Machine-learning estimates, not calculations

MoSe$_2$(0001) (P6$_3$/mmc) deposited on CaSnO$_3$(001) (Pnma); estimated r2SCAN+rVV10; work of separation: 0.4 J/m²
MoGe$_2$(001) (Pnma) deposited on V$_3$Sn(111) (Pm$\bar{3}$n); estimated r2SCAN+rVV10; work of separation: 4.3 J/m²
P4132 Ta3Al2C(100) on P21 HfZrO4(001) [ferroelectric hafnia (100)]; estimated r2SCAN+rVV10 (remark: this method failed a lab check: work of separation); work of separation: 2.4 J/m²
Bi$_2$Al$_4$O$_9$(010) (Pbam) deposited on ZnF$_2$(100) (P4$_2$/mnm); estimated r2SCAN+rVV10; work of separation: 0.5 J/m²
P6/mmm LaCu2(0001) on Cmcm HfSi2(010); estimated r2SCAN+rVV10; work of separation: 3.3 J/m²
Ni(110) (Fm$\bar{3}$m) deposited on Ir$_4$Si$_5$(10$\bar{1}$) (P2$_1$/m); estimated r2SCAN+rVV10; work of separation: 3.8 J/m²
SnO(001) (P4/nmm) deposited on HgF$_2$(110) (Fm$\bar{3}$m); estimated r2SCAN+rVV10; work of separation: 1.2 J/m²
MnPd(101) (P4/mmm) deposited on B$_6$As(01$\bar{1}$2) (R$\bar{3}$m); estimated r2SCAN+rVV10 (remark: this method failed a lab check: work of separation); work of separation: 2.7 J/m²
R-3c Ti2O3(01-12) on Fm-3m ZrB12(100); estimated r2SCAN+rVV10; work of separation: 2.8 J/m²
MgAg(111) (Pm$\bar{3}$m) deposited on TaAs$_2$(20$\bar{1}$) (C2/m); estimated r2SCAN+rVV10; work of separation: 1.8 J/m²
Fm-3m ScSe(100) on Fm-3m ErSb(100); estimated r2SCAN+rVV10; work of separation: 0.8 J/m²
Zr$_3$O(10$\bar{1}$1) (R$\bar{3}$c) deposited on SrMg(100) (Pm$\bar{3}$m); estimated r2SCAN+rVV10; work of separation: 2 J/m²
HoRh(111) (Pm$\bar{3}$m) deposited on Ta$_4$N$_5$(100) (I4/m); estimated r2SCAN+rVV10; work of separation: 3.2 J/m²
ZnPtF$_6$(01$\bar{1}$2) (R$\bar{3}$) deposited on PbO(100) (Pbcm); estimated r2SCAN+rVV10; work of separation: 0.5 J/m²
P-3m1 Ta2C(0001) on R-3c LaAlO3(10-14); estimated r2SCAN+rVV10 (remark: this method failed a lab check: work of separation); work of separation: 2 J/m²
Hf$_5$Al$_3$N(10$\bar{1}$0) (P6$_3$/mcm) deposited on Ir(111) (Fm$\bar{3}$m); estimated r2SCAN+rVV10; work of separation: 5.2 J/m²